Estimated by a model fitted to DFT

formula; method; remark; W_sep [J/m2]
FePt(100) (P4/mmm) on BaSiN₂(010) (Cmce); estimated r²SCAN+rVV10; this method failed a lab check: work of separation; 0.75
LaZn₅(112̄1) (P6/mmm) on Mo₃B₂(100) (P4/mbm); estimated r²SCAN+rVV10; -; 3.49
Ni₂Si(101) (Pnma) on CuRhO₂(101̄4) (R3̄m); estimated r²SCAN+rVV10; this method failed a lab check: work of separation; 2.72
CuSe₂(010) (Pnnm) on Al(100) (Fm3̄m); estimated r²SCAN+rVV10; -; 1.56
Ru₅Si₃(110) (Pbam) on MgGeP₂(110) (I4̄2d); estimated r²SCAN+rVV10; this method failed a lab check: work of separation; 2.99
LaMg(100) (Pm3̄m) on Ca(111) (Fm3̄m); estimated r²SCAN+rVV10; -; 1.13
MoN(101̄0) (P6₃mc) on Gd₃BiO₃(100) (C2/m); estimated r²SCAN+rVV10; this method failed a lab check: work of separation; 2.1
MoO₂(100) (P4₂/mnm) on RbHoSe₂(0001) (R3̄m); estimated r²SCAN+rVV10; this method failed a lab check: work of separation; 0.35
Ti(0001) on a polar orthorhombic hafnia-structured HfO₂(110) substrate; estimated r²SCAN+rVV10; this method failed a lab check: a work of adhesion's change between two substrates; 2.71
I41md TaP(001) on Fd-3m PrPt2(111); estimated r²SCAN+rVV10; -; 3.9
Cu₃Au(111) on a B-ended HfB₂(0001) substrate; estimated r²SCAN+rVV10; this method has passed no lab check, and failed one on pairs that react; 3.61
Li(110) on a corundum-structured Al₂O₃(112̄0) substrate; estimated r²SCAN+rVV10; this method failed a lab check: a work of adhesion's change between two substrates; 1.5
ZrSi(001) (Cmcm) on NbGa₃(001) (I4/mmm); estimated r²SCAN+rVV10; -; 2.8
PdGa(111) (P2₁3) on Sr₂NI(0001) (R3̄m); estimated r²SCAN+rVV10; this method failed a lab check: work of separation; 0.55
SnO₂(110) (P4₂/mnm) on YOF(0001) (R3̄m); estimated r²SCAN+rVV10; -; 1.09
F-43m ZnSe(100) on R-3m CaCN2(01-12); estimated r²SCAN+rVV10; -; 0.7
Pm-3m TbZn(110) on I4/mmm TiAl3(101); estimated r²SCAN+rVV10; -; 2.66
Cu₃TaS₄(110) (P4̄3m) on CuGaS₂(110) (I4̄2d); estimated r²SCAN+rVV10; -; 0.78
Na(111) (Im3̄m) on PbS(100) (Fm3̄m); estimated r²SCAN+rVV10; this method failed a lab check: work of separation; 0.54
SiSe₂(110) (Ibam) on ZnSnAs₂(100) (I4̄2d); estimated r²SCAN+rVV10; -; 0.24
I4/mmm In(110) on I-4 InPS4(100); estimated r²SCAN+rVV10; this method failed a lab check: work of separation; 0.57
TmTl(100) (Pm3̄m) on Ag(100) (Fm3̄m); estimated r²SCAN+rVV10; -; 2.33
Pd₇Se₂(001) (P2₁/c) on Ir₂Si(100) (Pnma); estimated r²SCAN+rVV10; -; 3.37
ScSi(001) (Cmcm) on BaTiO₃(100) (P4mm); estimated r²SCAN+rVV10; this method failed a lab check: work of separation; 1.6
MgCu₂(100) (Fd3̄m) on K₂PtS₂(001) (Immm); estimated r²SCAN+rVV10; this method failed a lab check: work of separation; 0.92
P63/mmc NiSb(0001) on R-3m Ba3V2O8(0001); estimated r²SCAN+rVV10; this method failed a lab check: work of separation; 0.99
MgPd(100) (Pm3̄m) on CrO₂(101) (P4₂/mnm); estimated r²SCAN+rVV10; -; 3.02
MgB₂(101̄1) (P6/mmm) on KHgF₃(100) (Pm3̄m); estimated r²SCAN+rVV10; this method failed a lab check: work of separation; 3.46
Cr(100) (Im3̄m) on ScNi₂(110) (Fd3̄m); estimated r²SCAN+rVV10; -; 3.88
Gd₃GaO₆(110) (Cmc2₁) on Sr₂GeSe₄(100) (Ama2); estimated r²SCAN+rVV10; -; 0.79
Im-3m Mo(110) on R-3 In6WO12(12-3-1); estimated r²SCAN+rVV10; this method failed a lab check: work of separation; 2.88
La₂O₂Te(101) (I4/mmm) on RbHoSe₂(112̄0) (R3̄m); estimated r²SCAN+rVV10; -; 0.81